Calculated results with some random noise added

1. wurtzite gallium nitride (P6_3mc), substitutional C impurity at the N site: approximate DFT-HSE06 ε(0/−1) − Ev 0.95 eV
2. rutile (titanium dioxide), interstitial H complexed with a vacancy on the O sublattice: approximate DFT-HSE06 (remark: sensitive to the host's soft mode; v_O–H_i(+3) may not be converged; the atom fills the vacancy) ε(+3/+1) − Ev 2.93 eV
3. β-gallium oxide, vacancy on the Ga sublattice complexed with a substitutional Be impurity at the Ga site: approximate DFT-HSE06 (remark: Be_Ga–v_Ga(+1) can rearrange into a lower defect; a lower state of Be_Ga–v_Ga(+1) may be missing; Be_Ga–v_Ga(0) can rearrange into a lower defect; Be_Ga–v_Ga can rearrange into a lower defect) ε(+1/0) − Ev 1.17 eV
4. monoclinic zirconia, substitutional Ca impurity at the Zr site: approximate DFT-HSE06 (remark: the host may rearrange around Ca_Zr(0)) ε(0/−2) − Ev 1.35 eV
5. diamond-cubic carbon (Fd-3m), Cl diffusing interstitially, 1+ charge state: approximate DFT-r2SCAN E_mig for 3D diffusion 0.8 eV
6. hafnon (hafnium silicate), interstitial H complexed with a vacancy on the O sublattice: approximate DFT-HSE06 pair binding energy for (V_O–H_i)′′ formed from V_O′ + H_i′ (energy cost of separating the pair) 0.77 eV
7. α-quartz silica (P3_221), Cr diffusing interstitially, neutral charge state, unpaired electrons: 4: approximate DFT-r2SCAN migration energy along [0 0 1] 0.73 eV
8. diamond cubic Si (Fd-3m), Ge on Si's site next to interstitial N: approximate DFT-HSE06 pair binding energy for Fermi energy at the valence band edge (energy cost of separating the pair) -0.25 eV
9. beta-silicon nitride (P6_3/m), interstitial O complexed with a substitutional Mg impurity at the Si site: approximate DFT-HSE06 (remark: Mg_Si–O_i(+1) can rearrange into a lower defect; Mg_Si–O_i can rearrange into a lower defect) pair binding energy for (Mg_Si–O_i)• formed from Mg_Si× + O_i• (energy cost of separating the pair) 1.35 eV
10. h-boron nitride (P6_3/mmc), substitutional Mg impurity at the B site complexed with a substitutional C impurity at the N site: approximate DFT-HSE06 ε(+1/0) − Ev 0.66 eV
11. alpha-alumina (R-3c), substitutional Zr impurity at the Al site complexed with a substitutional Zn impurity at the Al site: approximate DFT-HSE06 pair binding energy for neutral pair from neutral constituents (energy cost of separating the pair) 5.89 eV
12. zinc blende ZnSe (F-43m), Co diffusing interstitially, 1+ charge state, unpaired electrons: 2: approximate DFT-r2SCAN E_mig for 3D diffusion 0.67 eV
13. 3C-silicon carbide, silicon divacancy: approximate DFT-HSE06 (remark: v_Si–v_Si(-2) can rearrange into a lower defect; v_Si can rearrange into a lower defect) pair binding energy for Fermi energy at the conduction band edge (energy cost of separating the pair) -0.54 eV
14. diamond-cubic Ge (Fd-3m), B on Ge's site next to C on Ge's site: approximate DFT-HSE06 pair binding energy for (B_Ge–C_Ge)′ formed from B_Ge′ + C_Ge× (energy cost of separating the pair) -0.45 eV
15. zinc blende gallium phosphide (F-43m), Ga-vacancy-assisted migration of Ga-site Y, 3- charge state: approximate DFT-HSE06 E_mig for 3D diffusion 2.98 eV
16. monoclinic IGZO (P2/m), substitutional N impurity at the O site complexed with a substitutional Mg impurity at the Zn site, an ordered alloy: approximate DFT-HSE06 (remark: Mg_Zn–N_O(+4) has rearranged away from the named sites; Mg_Zn–N_O(+4) may not be converged; N_O(+4) may not be converged) pair binding energy for (Mg_Zn–N_O)•••• formed from Mg_Zn× + N_O•••• (energy cost of separating the pair) -0.78 eV
17. cubic gallium antimonide, interstitial H complexed with a vacancy on the Sb sublattice: approximate DFT-HSE06 (remark: v_Sb–H_i(-1) can rearrange into a lower defect; v_Sb–H_i(-3) can rearrange into a lower defect; v_Sb–H_i can rearrange into a lower defect; at or just beyond a band edge in HSE06) ε(−1/−3) − Ev 0.97 eV
18. wurtzite aluminum nitride (P6_3mc), substitutional Li impurity at the Al site complexed with a substitutional Ga impurity at the Al site: approximate DFT-HSE06 pair binding energy for neutral pair from neutral constituents (energy cost of separating the pair) 0.27 eV
19. α-quartz germanium dioxide (P3_121), Be diffusing interstitially, 2+ charge state: approximate DFT-r2SCAN migration energy along [0 0 1] 0.48 eV
20. MoS2 (P63/mmc), B migration by the interstitial mechanism, bulk 2H, charge -1: approximate DFT-r2SCAN barrier to migration along the (0 0 1) plane 1.39 eV
21. HfO2 (Pca21), F on O's site next to Mg on Hf's site: approximate DFT-HSE06 pair binding energy for (F_O–Mg_Hf)′ formed from F_O• + Mg_Hf′′ (energy cost of separating the pair) 0.81 eV
22. wurtzite beryllium oxide (P6_3mc), Sb diffusing interstitially, 1- charge state: approximate DFT-HSE06 barrier to migration along the (0 0 1) plane 1.32 eV
23. SrTiO3 (I4/mcm), Zr migration by the interstitial mechanism, tetragonal, charge +4: approximate DFT-r2SCAN E_mig for 3D diffusion 2.88 eV
24. HfZrO4 (Pc), Sr on Hf's site next to Y on Zr's site, an ordered alloy: approximate DFT-HSE06 pair binding energy for (Sr_Hf–Y_Zr)′′′ formed from Sr_Hf′′ + Y_Zr′ (energy cost of separating the pair) -0.45 eV